Approximate values from a learned model for possibly hypothetical materials.

| compound | symmetry | theory | remark | highest-frequency Γ mode without LO–TO splitting [cm⁻¹] |
|---|---|---|---|---|
| Y3BiO6 | No. 148 | ML-HSE06 | without LO-TO splitting | 602 |